These calculated values have been blurred a little, so none is exact.

In the case of V_O–Hf_Si in quartz (silica) (No. 154), the transition level below conduction band (0/-1) from approximate HSE06 hybrid DFT is 0.89 eV.
The predicted vacancy formation energy for the silver–vacancy pair moving on the molybdenum sublattice in Mo (molybdenum) (No. 229, bcc), using approximate r2SCAN meta-GGA, is 3.40 eV.
Next is P4/mmm FePt(100) grown on Pm-3n V3Ge(110), where approximate r2SCAN+rVV10 puts the work of separation at 6.5 J/m².
[approximate r2SCAN (VASP, on a learned potential's structure, cutoff ev: 450, grain ang: 15, mesh ang: 32, relaxed ang: 10)] The segregation energy per defect for the Cu Σ3(112) grain boundary with S substituted at the loose site is about -0.36 eV.
According to approximate r2SCAN meta-GGA, the activation energy of diffusion for the germanium–vacancy pair moving on the iridium sublattice in Ir (iridium) (No. 225, fcc) equals 3.15 eV.
In the case of a Σ27(115) grain boundary in Cu, second form, with S in hole 1, the segregation energy per defect from approximate r2SCAN (VASP, on a learned potential's structure, cutoff ev: 450, mesh ang: 32) is about -0.44 eV.
Question: For As- or P-site O at the In0.5Ga0.5P-on-GaAs(001) interface (1.56×10¹⁴ per cm²), what is the segregation energy (from the interior of GaAs) in approximate r2SCAN meta-GGA? Answer: about -0.57 eV.
For a system consisting of N migration by the vacancy mechanism in La2O3 (P-3m1, hexagonal, on O's site, paired with a vacancy of O, charge -1) (remark: At the highest saddle the closed shell isn't the lowest electronic state), the approximate r2SCAN meta-GGA top of the highest hop in which the guest moves is about 1.67 eV.
Entry for As for Ge in the film (site 7, with 8 Ti and 1 Si as neighbours) at a contact of amorphous Ti0.62(Si,Ge)0.38 on Si0.5Ge0.5, sample 1: approximate r2SCAN (VASP, relaxed, k points: 4) segregation energy from the bulk = about -1.28 eV.
Property: transition level above valence band (0/-1); system: Zn_Ga–Zn_Ga in monoclinic gallium(III) oxide; approximate r2SCAN meta-GGA value: about -0.1 eV.
In the approximate HSE06 with spin–orbit coupling description of In0.3125Al0.6875As/In0.5625Ga0.4375As0.8125P0.1875 on InP(001), the electron barrier from the first layer into the second is about -0.65 eV.
Applied to C on O's site next to a vacancy of O in α-quartz SiO2 (P3221) (remark: C_O–v_O(-1) has rearranged away from the named sites; C_O–v_O(-2) has rearranged away from the named sites), approximate PBE0 gives the transition level above valence band (-1/-2) as about 6.5 eV.
